Crystal & Space group & System & Method & Migration barrier [eV] \\
\hline
As6 Ca5 Sn2 & Pbam & Ca vacancy (Vac$_{Ca}$) diffusion, ion charge: 2, path: the easiest & ML-HSE06 on a learned potential's paths & 0.55 \\